Surrogate-model predictions

The complex formed by fluorine on the arsenic site and interstitial arsenic in GaAs was studied in ML-predicted HSE06 hybrid DFT (remark: shallow levels aren't counted), where its (0/−) thermodynamic transition level above the valence band edge equals 0.95 eV.
The complex formed by yttrium on the hafnium site and interstitial oxygen in HfO2 in Pca21 was studied in ML-predicted HSE06 hybrid DFT, where its binding energy for neutral pair from neutral constituents (positive = bound) equals 0.74 eV.
Within ML-estimated HSE06 hybrid DFT, hafnium interstitial migration in ZnSe (singly positive) is found to have a migration barrier of 1.39 eV.
The complex formed by fluorine on the oxygen site and copper at an interstitial site in romarchite (SnO) was studied in ML-predicted HSE06 hybrid DFT, where its binding energy for F_O⁺ + Cu_i⁺ -> (F_O–Cu_i)²⁺ (positive = bound) equals -0.19 eV.
The complex formed by a substitutional fluorine atom and nitrogen at an interstitial site in Si was studied in ML-estimated HSE06 hybrid DFT, where its binding energy for F_Si⁰ + N_i⁰ -> (F_Si–N_i)⁰ (positive = bound) equals 2.89 eV.
The complex formed by oxygen on the silicon site and tin on the germanium site in zinc-blende Si0.5Ge0.5 (long-range-ordered alloy) was studied in ML-predicted HSE06 hybrid DFT (remark: shallow levels aren't counted), where its (+/0) thermodynamic transition level below the conduction band edge equals 0.82 eV.
The complex formed by fluorine on the oxygen site and chlorine at an interstitial site in α-Al2O3 in R-3c was studied in estimated HSE06 hybrid DFT, where its binding energy for F_O⁺ + Cl_i⁺ -> (F_O–Cl_i)²⁺ (positive = bound) equals 0.01 eV.
The complex formed by nickel at an interstitial site and vanadium at an interstitial site in β-Ga2O3 in C2/m was studied in ML-predicted HSE06 hybrid DFT, where its binding energy for E_F = E_v + E_g/2 (positive = bound) equals -0.95 eV.
The complex formed by zinc on the gallium site and nickel at an interstitial site in GaN was studied in estimated HSE06 hybrid DFT (remark: shallow levels aren't counted), where its (0/−) thermodynamic transition level above the valence band edge equals 2.48 eV.
Te on O's site next to Ti on Zr's site in monoclinic ZrO2 in P21/c was studied in ML-HSE06 hybrid DFT, where its binding energy for neutral pair from neutral constituents (positive = bound) equals 0.98 eV.
The complex formed by zinc on the silicon site and interstitial oxygen in α-quartz SiO2 was studied in surrogate HSE06 hybrid DFT, where its binding energy for Zn_Si⁰ + O_i⁰ -> (Zn_Si–O_i)⁰ (positive = bound) equals 2.23 eV.
Chromium interstitial migration in Si2N2O in Cmc21 (orthorhombic, net charge 0) was studied in ML-r2SCAN meta-GGA, where its migration barrier equals 0.51 eV.
Within surrogate r2SCAN meta-GGA, palladium interstitial migration in Si3N4 in P63/m (β-phase, doubly positive) is found to have a migration barrier of 0.44 eV.
The complex formed by interstitial carbon and sodium at an interstitial site in 4H-SiC was studied in ML-estimated HSE06 hybrid DFT, where its binding energy for C_i²⁺ + Na_i⁺ -> (C_i–Na_i)³⁺ (positive = bound) equals -0.74 eV.
Within ML-HSE06 hybrid DFT, the complex formed by hafnium on the zinc site and interstitial indium in InGaZnO4 in P2/m (long-range-ordered alloy) is found to have a binding energy for Hf_Zn²⁺ + In_i³⁺ -> (Hf_Zn–In_i)⁵⁺ (positive = bound) of -1.63 eV.
Within surrogate HSE06 hybrid DFT, the complex formed by magnesium on the zirconium site and molybdenum on the zirconium site in zircon (ZrSiO4) (remark: shallow levels aren't counted) is found to have a (0/−) thermodynamic transition level below the conduction band edge of 3.2 eV.
C on N's site next to Hf on B's site in BN in F-43m was studied in ML-estimated HSE06 hybrid DFT, where its binding energy for C_N⁻ + Hf_B⁺ -> (C_N–Hf_B)⁰ (positive = bound) equals 0.83 eV.
Within ML-predicted r2SCAN meta-GGA, vanadium migration by the interstitial mechanism in Y2O3 in Ia-3 (bixbyite, charge 0) is found to have a migration barrier of 1.65 eV.
The complex formed by a substitutional boron atom and beryllium at an interstitial site in Ge was studied in ML-predicted HSE06 hybrid DFT, where its binding energy for B_Ge⁻ + Be_i²⁺ -> (B_Ge–Be_i)⁺ (positive = bound) equals 0.78 eV.
Bismuth interstitial migration in C in Fd-3m (diamond-cubic, net charge 0) was studied in ML-predicted r2SCAN meta-GGA, where its migration barrier equals 5.12 eV.
Within estimated HSE06 hybrid DFT, Ga on Ca's site next to Se on F's site in CaF2 in Fm-3m is found to have a binding energy for neutral pair from neutral constituents (positive = bound) of 5.2 eV.
Ga on Cu's site next to Si on Cu's site in Cu2O in Pn-3m was studied in ML-HSE06 hybrid DFT (remark: shallow levels aren't counted), where its (+/0) thermodynamic transition level below the conduction band edge equals 0.57 eV.
Within ML-predicted HSE06 hybrid DFT, the complex formed by aluminum on the hafnium site and scandium on the zirconium site in ordered Hf0.5Zr0.5O2 in Pc (long-range-ordered alloy) is found to have a binding energy for neutral pair from neutral constituents (positive = bound) of 1.12 eV.
Within estimated HSE06 hybrid DFT, the complex formed by barium on the silicon site and hydrogen at an interstitial site in hafnon (HfSiO4) is found to have a binding energy for Ba_Si⁰ + H_i⁺ -> (Ba_Si–H_i)⁺ (positive = bound) of 1.28 eV.
Within estimated HSE06 hybrid DFT, the complex formed by iron on the molybdenum site and chlorine at an interstitial site in 2H-MoS2 is found to have a binding energy for neutral pair from neutral constituents (positive = bound) of 0.29 eV.
The complex formed by indium on the titanium site and chlorine at an interstitial site in rutile TiO2 in P42/mnm was studied in ML-predicted HSE06 hybrid DFT, where its binding energy for neutral pair from neutral constituents (positive = bound) equals 1.97 eV.
Within ML-predicted HSE06 hybrid DFT, the complex formed by gallium on the zinc site and niobium on the zinc site in ZnO (remark: shallow levels aren't counted) is found to have a (4+/3+) thermodynamic transition level above the valence band edge of 1.14 eV.
The complex formed by carbon on the oxygen site and cobalt at an interstitial site in rutile SnO2 was studied in estimated HSE06 hybrid DFT (remark: shallow levels aren't counted), where its (6+/4+) thermodynamic transition level above the valence band edge equals 0.76 eV.
The complex formed by fluorine on the oxygen site and antimony on the indium site in bixbyite In2O3 was studied in estimated HSE06 hybrid DFT, where its binding energy for F_O⁺ + Sb_In²⁺ + e⁻ -> (F_O–Sb_In)²⁺ (positive = bound) equals -0.69 eV.
The complex formed by copper at an interstitial site and nitrogen at an interstitial site in InP was studied in ML-predicted HSE06 hybrid DFT (remark: shallow levels aren't counted), where its (2+/+) thermodynamic transition level above the valence band edge equals 0.16 eV.
The complex formed by hafnium on the gallium site and a gallium vacancy in CuAu-type In0.5Ga0.5As (long-range-ordered alloy) was studied in surrogate HSE06 hybrid DFT (remark: shallow levels aren't counted), where its (0/−) thermodynamic transition level above the valence band edge equals 0.07 eV.
The complex formed by zinc on the lanthanum site and copper at an interstitial site in hexagonal La2O3 was studied in ML-HSE06 hybrid DFT, where its binding energy for Zn_La⁻ + Cu_i²⁺ -> (Zn_La–Cu_i)⁺ (positive = bound) equals 1.16 eV.